Estimated by a model fitted to DFT

c-silicon, Ge–vacancy pair (Ge_{Si}–V_{Si}) / ML-DFT-HSE06 / binding energy E_b (Fermi energy at mid-gap, positive if bound): 0.43 eV
diamond (carbon), Sn–Zr defect pair (Sn_{C}–Zr_{C}) / estimated DFT-HSE06 / binding energy E_b ((Sn_{C}-Zr_{C})^2- from Sn_{C}^0 + Zr_{C}^0 + 2 e⁻, positive if bound): -1.31 eV
corundum (aluminum oxide), Fe–Fe defect pair (Fe_{i}–Fe_{i}) / surrogate DFT-HSE06 / binding energy E_b (neutral pair from neutral constituents, positive if bound): 0.66 eV
quartz (silicon dioxide) (P3_221), Ag–B defect pair (Ag_{Si}–B_{Si}) / estimated DFT-HSE06 / binding energy E_b ((Ag_{Si}-B_{Si})^4- from Ag_{Si}^3- + B_{Si}^1-, positive if bound): -1.73 eV
cubic yttria, Ta–Zr defect pair (Ta_{Y}–Zr_{Y}) / surrogate DFT-HSE06 / binding energy E_b ((Ta_{Y}-Zr_{Y})^1- from Ta_{Y}^0 + Zr_{Y}^1-, positive if bound): 0.47 eV
wurtzite aluminum nitride, Fe–Mn defect pair (Fe_{Al}–Mn_{i}) / estimated DFT-HSE06 / binding energy E_b ((Fe_{Al}-Mn_{i})^2+ from Fe_{Al}^0 + Mn_{i}^2+, positive if bound): 0.61 eV
rutile stannic oxide (P4_2/mnm), F–Na defect pair (F_{O}–Na_{Sn}) / estimated DFT-HSE06 / binding energy E_b ((F_{O}-Na_{Sn})^2+ from F_{O}^1+ + Na_{Sn}^1+, positive if bound): 0.7 eV
cubic indium(III) phosphide (F-43m), As–Si defect pair (As_{In}–Si_{P}) / surrogate DFT-HSE06 / binding energy E_b (Fermi energy at mid-gap, positive if bound): 1.16 eV
4H-silicon carbide, B–Mg defect pair (B_{C}–Mg_{Si}) / ML-estimated DFT-HSE06 / binding energy E_b ((B_{C}-Mg_{Si})^2+ from B_{C}^1+ + Mg_{Si}^1+, positive if bound): 1.53 eV
ZnTe (F-43m), P on Te's site next to interstitial Li / ML-estimated DFT-HSE06 / binding energy E_b (Fermi energy at the valence band edge, positive if bound): 0.52 eV
bixbyite indium(III) oxide, Si–Y defect pair (Si_{O}–Y_{In}) / ML-DFT-HSE06 / binding energy E_b (Fermi level at the host's own trapped hole's level, positive if bound): -1.22 eV
monoclinic HfO2 (P21/c), Sr on Hf's site next to interstitial Be / surrogate DFT-HSE06 / binding energy E_b ((Sr_{Hf}-Be_{i})^2+ from Sr_{Hf}^0 + Be_{i}^2+, positive if bound): 0.35 eV